Learned estimates of DFT results (not simulated directly).

Q: What does an ML model of a dielectric-dependent hybrid with spin–orbit coupling give for the junction between LaGa0.25In0.75O3 and KNbO3, (001) orientation, at the in-plane lattice constant of NdScO3 (remark: this method failed a lab check)?
A: The VBO (first layer − the second layer) is 0.02 eV.

Task: estimate the ML model of a dielectric-dependent hybrid with spin–orbit coupling result for β-Al0.5Ga1.5O3/β-AlIn0.5Ga0.5O3 on β-Al1.25In0.25Ga0.5O3(001) (remark: this method failed a lab check).
Answer: VBO (first layer − the second layer) -0.09 eV

Q: What does an ML model of a dielectric-dependent hybrid with spin–orbit coupling give for the junction between β-(Al0.75In0.25)2O3 and β-(Al0.25Ga0.75)2O3, (010) orientation, at the in-plane lattice constant of β-Ga2O3 (remark: this method failed a lab check)?
A: The VBO (first layer − the second layer) is -0.32 eV.

Q: What does an ML model of a dielectric-dependent hybrid with spin–orbit coupling give for CaZrO3/PbZr0.75Sn0.25O3 on LaSc0.5Lu0.5O3(001) (remark: this method failed a lab check)?
A: The VBO (first layer − the second layer) is -1.04 eV.